Read every value below as a machine-learned estimate of what the stated method would give, not as a calculation or measurement. Some random noise has been added.

The table lists the estimated HSE06 neutral binding energy (referenced to the two isolated neutral defects, positive if pairing is favoured) for the nearest-neighbour configuration of the Ni interstitial and S at an interstitial site in SiGe (F-43m) as about 1.44 eV.
For the Rh(111)/rock salt-type VN(001) stack with S impurities at 1.1e15 cm⁻² between the layers (remark: this method has passed no lab check, and failed one on pairs that react), the impurity-modified work of separation at the estimated r2SCAN+rVV10 level of theory is 1.02 J/m².
Note on a layer of Ni(001) on a substrate of X2 oxyorthosilicate-type Y2SiO5(001) with 10.4 atoms/nm² of S sandwiched between them (remark: this method failed a lab check: a work of adhesion's change between two substrates): relaxed work of separation (impurity left on the energetically preferred surface) with estimated r2SCAN+rVV10 is about 0.55 J/m2.
Note that the estimated HSE06 defect binding energy (pair and separate parts all uncharged, positive means bound) for C with a single O atom replacing C sitting right next to an interstitial Li atom is about 3.22 eV.
The complex binding energy (sum of the two neutral formation energies minus that of the neutral pair) that estimated HSE06 assigns to the Au-on-Zn substitution immediately neighbouring the Cr_i defect in crystalline InGaZnO4, with Ga and Zn ordered in rows is about 3.5 eV.
For a single Na interstitial and the H_i defect on neighbouring sites in SiGe, ordered as zinc blende (the real alloy is random) (remark: all defects neutral), estimated HSE06 gives the defect-defect binding energy as 0.69 eV.
At the estimated HSE06 level, the pairing energy (isolated neutral defects minus neutral pair, positive if bound) for BN (F-43m) containing the Ta-on-B substitution and an extra Cl atom between lattice sites as nearest neighbours is about 3.7 eV.
Estimated r2SCAN+rVV10 | Au(001) deposited over Mg at a coverage of 1.11 ML on rutile-type IrO2(110) (remark: this method has passed no lab check, and failed one on pairs that react) | relaxed work of separation (impurity left on the energetically preferred surface) | 3.5 J/m2
The predicted defect-pair binding energy (all species neutral, positive for attraction) for the first-neighbour pair formed by a single C atom replacing O and one Ru atom in an interstitial position in rutile SnO2, using estimated HSE06, is about 3.29 eV.
The estimated HSE06 prediction for the incremental interstitial binding energy of the Cu interstitial held at a vacancy whose nearest neighbours include three Be in Si (Fd-3m) (remark: all defects neutral) is 2.60 eV.
The estimated r2SCAN functional places the work of separation for NiAl(110) on anti-CdI2-type Ta2C(01-12) with N at an areal density of 10.3 nm^-2 trapped beneath the film (remark: not checked against measurements) at about 2.30 J/m2.
With exchange and correlation described by estimated HSE06, the binding energy (neutral pair relative to its separate neutral parts, positive if bound) for F occupying one C site and an extra B atom between lattice sites on neighbouring sites in SiC (F-43m) is about 2.64 eV.
